Q: What does ML-r²SCAN+rVV10 give for the (101) surface of Tl3TaS4 (space group P-1, no. 2)?
A: The surface energy is 0.25 J m-2.